Estimates, from a fitted model

# ML-estimated Debye temperature [K]; ML-estimated Hill shear modulus [GPa]; ML-estimated melting point [kelvins]; ML-estimated thermal conductivity [W/(cm K)]; ML-estimated volume per atom [Å³]
Ce4OTi2 | 198 25.8 1182 0.0131 24
BaLa2NiO5 | 333 57 2165 0.0220 15.1
HfAlCoS | 373 76 1811 0.102 15.6
Tb0.45Mn0.55 (P63/mmc) | 244 31.5 1307 0.0239 21
CuSi3 | 502 58 1051 0.109 17.2
LaN2P2 | 441 59 1716 0.063 15.4
YZr3 | 277 35.0 1737 0.148 25
Mn2Ge0.06Sb0.94 | 242 25.5 1188 0.0379 17.7
Ta2V2.97Si1.03 | 404 100 2318 0.138 14.7
LuV6Ga6 | 452 83 1609 0.074 15.2
AsBNiO | 338 41.8 1264 0.150 12.3
O2SiW5 | 313 116 2283 0.119 13.2
V0.02Hf0.98SnNi2 | 267 54 1784 0.114 15.2
MgTi2FeSb2 | 321 49.2 1465 0.0330 18.3
CoHfMn | 342 73 1805 0.124 14.7
Al1.33Co0.67 | 577 80 1433 0.319 13.7
MnNa2Se2O8 | 340 22.8 902 0.0186 13.5
Ir2La2O7 | 391 66 1832 0.0316 12.7
Sn0.9V3Si0.1 | 377 56 1660 0.065 15.1
Mg0.1Fe0.9S | 325 31.4 1417 0.0291 16.6
AsFSrZn | 323 34.0 1538 0.0232 19.3
TiMn2Ag2S7 | 263 22.8 1098 0.0092 19.1
Gd1.7Sm0.3Te3 | 195 26.4 1704 0.0080 31
ZnTe3 (P-421m) | 187 17.9 839 0.0106 31